Surrogate-model predictions

At the surrogate r2SCAN+rVV10 level, Cmcm LaRh(010) on Fd-3m ZrMo2(100) shows an interfacial work of separation of 2.67 J/m².
According to surrogate r2SCAN+rVV10, a zirconium(0001) coating on ruthenium diboride (110) (ruthenium diboride type) (remark: this method has passed no lab check, and failed one on pairs that react) has an interfacial work of separation of 5.11 J/m².
At the surrogate r2SCAN+rVV10 level, monoclinic titanium monoxide (20-1)/cubic ScAuSn(100) (remark: this method failed a lab check: work of separation) shows an interfacial work of separation of 2.13 J/m².
According to surrogate r2SCAN+rVV10, Cmcm TiSi2(010) on P63mc CdS(11-20) (remark: this method failed a lab check: work of separation) has an interfacial work of separation of 1.49 J/m².